crystal	space group	method	daylight through a 10 nm film [%]
Sc11Sb3Pt3N7	P-62m	ML-r2SCAN+rVV10	41.0
Hf4Nb2Si5	Ibam	ML-r²SCAN	23.1
Y3Ni2Zn9	Immm	ML-r²SCAN	28.9
Pt2Pd4AlGe3	P-4m2	ML-r²SCAN	26.4
Ca2RhAl3In2	P3m1	ML-r²SCAN	26.8
Sr2Tl4CuAs3	Pm	ML-r²SCAN	25.4
HoBeSi	P-6m2	ML-r²SCAN	32.5
Zr2Ni6Ge	C2/m	ML-r²SCAN	22.2